Estimates, from a fitted model

Table. ML-estimated modulus of rigidity [GPa].
Zn$_{0.5742}$Cu$_{0.0058}$Ni$_{0.44}$Pt$_{0.98}$ is 70
Br$_6$O$_{20}$S$_3$Te is 9
Ca3FeO7Sb is 73
Ti$_{0.2}$Mn$_{0.8}$B$_{1.97}$ is 180
Co$_{21}$Ga$_6$Sb$_2$ is 63
BeFe$_2$O$_4$ is 80
KAlSnAs2 is 19
Al$_2$La$_2$O$_7$Sr is 100